Surrogate-model predictions

{"formula": "CrB-type tantalum monoboride (010)/rhombohedral Ba3Nb2O8(01-12) interface", "xc": "estimated r²SCAN+rVV10", "remark": "this method failed a lab check: work of separation", "separation work [J/m2]": 1.78}
{"formula": "Im-3m Li(100) on P-3m1 CaMg2N2(10-11)", "xc": "estimated r²SCAN+rVV10", "remark": "this method failed a lab check: work of separation", "separation work [J/m2]": 1.06}